Estimates for ideal, clean interfaces

ML-estimated r2SCAN+rVV10 predicts that Fm-3m Pd(100) on P4/nmm BaHCl(001) (remark: this method failed a lab check: work of separation) has a separation work of 0.83 J/m². ML-estimated r2SCAN+rVV10 predicts that MgTe(10-10) (P63mc)/Mg2Ge(111) (Fm-3m) has a separation work of 0.82 J/m².